Estimates from a network trained on simulations for possibly hypothetical materials:

According to ML-r2SCAN meta-GGA, Sc₈In₅Co₂Ag₅Ir₂ (P-6m2) has a density of 7.84 g/cm³.
At the ML-r2SCAN meta-GGA level, LuBeCu₂CS₆ (Pmn2₁) shows a density of 4.40 g/cm³.
According to ML-r2SCAN meta-GGA, BaPdZnMg₂ (I-4m2) has a density of 4.73 g/cm³.
According to ML-r2SCAN meta-GGA, Ta₈Co (R-3) has a density of 16.2 g/cm³.
At the ML-r2SCAN meta-GGA level, Rb2SnTe3O12 (R-3m) shows a density of 5.38 g/cm³.
At the ML-r2SCAN+rVV10 level, C₁₆H₈F₄I₂N₄ (P-1) shows a density of 2.33 g/cm³.
According to ML-r2SCAN meta-GGA, YbPuO₄ (R-3m) has a density of 10.7 g/cm³.
According to ML-r2SCAN+U, TaW₅O₁₈(VO₂) (Cm) has a density of 6.38 g/cm³.